Ba2MgBiSb [Cmc21], Sc_Ba defect / ML-DFT-HSE06 (remark: further charges may be stable) / (+/0) level's depth below the conduction band minimum: 0.11 eV